Estimated by a model fitted to DFT

α-quartz SiO$_{2}$, complex formed by an Al-for-Si substitution and a Ca-for-Si substitution (Al$_{\mathrm{Si}}$–Ca$_{\mathrm{Si}}$)
functional: estimated HSE
remark: shallow levels aren't counted
transition level above valence band (-1/-2): 3.52 eV

zinc-blende GaAs (F-43m), Cu on Ga's site next to interstitial Cl
functional: ML-predicted HSE
remark: shallow levels aren't counted
transition level above valence band (0/-1): 0.23 eV

monoclinic HfO2 (P21/c), vacancy of O next to interstitial Co
functional: estimated HSE
remark: shallow levels aren't counted
transition level above valence band (+5/+4): 0.88 eV

Si$_{2}$N$_{2}$O (Cmc2$_{1}$), complex formed by a F-for-O substitution and a Lu-for-Si substitution (F$_{\mathrm{O}}$–Lu$_{\mathrm{Si}}$)
functional: estimated HSE
remark: shallow levels aren't counted
transition level above valence band (0/-2): 4.83 eV

4H-SiC (P63mc), B on C's site next to Mg on Si's site
functional: estimated HSE
remark: shallow levels aren't counted
transition level above valence band (+1/0): 0.43 eV

hexagonal La$_{2}$O$_{3}$ (P$\bar{3}$m1), complex formed by a Nb-for-La substitution and an Y-for-La substitution (Nb$_{\mathrm{La}}$–Y$_{\mathrm{La}}$)
functional: ML-HSE
remark: shallow levels aren't counted
transition level above valence band (+1/0): 3.88 eV

baddeleyite (ZrO$_{2}$), complex formed by a N-for-O substitution and a Sb-for-Zr substitution (N$_{\mathrm{O}}$–Sb$_{\mathrm{Zr}}$)
functional: ML-estimated HSE
remark: shallow levels aren't counted
transition level above valence band (+5/+4): 1.15 eV

beta-Si$_{3}$N$_{4}$, complex formed by a Zn-for-Si substitution and a Zr-for-Si substitution (Zn$_{\mathrm{Si}}$–Zr$_{\mathrm{Si}}$)
functional: ML-HSE
remark: shallow levels aren't counted
transition level above valence band (-1/-2): 1.54 eV

diamond (C), complex formed by substitutional vanadium and interstitial C
functional: ML-estimated HSE
remark: shallow levels aren't counted
transition level above valence band (0/-1): 3.38 eV

zinc-blende AlAs (F-43m), B on Al's site next to a vacancy of Al
functional: estimated HSE
remark: shallow levels aren't counted
transition level above valence band (-1/-2): 1.05 eV

cubic BAs, complex formed by an In-for-B substitution and a W-for-B substitution (In$_{\mathrm{B}}$–W$_{\mathrm{B}}$)
functional: ML-HSE
remark: shallow levels aren't counted
transition level above valence band (+1/0): 1.34 eV

tetragonal SrTiO$_{3}$, complex formed by an In-for-Ti substitution and a Zr-for-Sr substitution (In$_{\mathrm{Ti}}$–Zr$_{\mathrm{Sr}}$)
functional: estimated HSE
remark: shallow levels aren't counted
transition level above valence band (+1/0): 3.24 eV

Si, Al-vacancy complex (Al$_{\mathrm{Si}}$–Vac$_{\mathrm{Si}}$)
functional: surrogate HSE
remark: shallow levels aren't counted
transition level above valence band (+1/0): 0.21 eV

α-Al$_{2}$O$_{3}$, complex formed by a F-for-O substitution and a Te-for-O substitution (F$_{\mathrm{O}}$–Te$_{\mathrm{O}}$)
functional: surrogate HSE
remark: shallow levels aren't counted
transition level above valence band (+1/-1): 7.06 eV

C-type Sc$_{2}$O$_{3}$, complex formed by a Hf-for-Sc substitution and a Ni-for-Sc substitution (Hf$_{\mathrm{Sc}}$–Ni$_{\mathrm{Sc}}$)
functional: ML-predicted HSE
remark: shallow levels aren't counted
transition level above valence band (-2/-3): 5.64 eV

GaSb, complex formed by an Ag-for-Ga substitution and an As-for-Sb substitution (Ag$_{\mathrm{Ga}}$–As$_{\mathrm{Sb}}$)
functional: estimated HSE
remark: shallow levels aren't counted
transition level above valence band (-1/-2): 0.31 eV

zinc-blende GaP (F-43m), Br on P's site next to Sn on Ga's site
functional: estimated HSE
remark: shallow levels aren't counted
transition level above valence band (0/-1): 2.19 eV

HfZrO4 (Pc), Ba on Hf's site next to Si on Hf's site, an ordered alloy
functional: ML-predicted HSE
remark: shallow levels aren't counted
transition level above valence band (0/-2): 1.86 eV

hafnon (HfSiO$_{4}$), complex formed by a Ge-for-Hf substitution and an interstitial N atom (Ge$_{\mathrm{Hf}}$–N$_{\mathrm{i}}$)
functional: ML-predicted HSE
remark: shallow levels aren't counted
transition level above valence band (0/-1): 3.17 eV

AlN, complex formed by an As-for-Al substitution and a C-for-N substitution (As$_{\mathrm{Al}}$–C$_{\mathrm{N}}$)
functional: surrogate HSE
remark: shallow levels aren't counted
transition level above valence band (+1/0): 3.93 eV

fluorite CaF$_{2}$, complex formed by an O-for-F substitution and a W-for-Ca substitution (O$_{\mathrm{F}}$–W$_{\mathrm{Ca}}$)
functional: ML-predicted HSE
remark: shallow levels aren't counted
transition level above valence band (-2/-3): 9.36 eV

β-Ga$_{2}$O$_{3}$ (C2/m), complex formed by an Al-for-Ga substitution and a Ta-for-Ga substitution (Al$_{\mathrm{Ga}}$–Ta$_{\mathrm{Ga}}$)
functional: ML-estimated HSE
remark: shallow levels aren't counted
transition level above valence band (+2/+1): 3.33 eV

rhombohedral LaAlO$_{3}$ (R$\bar{3}$c), complex formed by a Sr-for-La substitution and an interstitial Cu atom (Sr$_{\mathrm{La}}$–Cu$_{\mathrm{i}}$)
functional: estimated HSE
remark: shallow levels aren't counted
transition level above valence band (+2/+1): 0.71 eV

InGaZnO$_{4}$ (P2/m), complex formed by a Be-for-In substitution and a Si-for-In substitution (Be$_{\mathrm{In}}$–Si$_{\mathrm{In}}$), compositionally ordered alloy
functional: estimated HSE
remark: shallow levels aren't counted
transition level above valence band (+1/0): 0.68 eV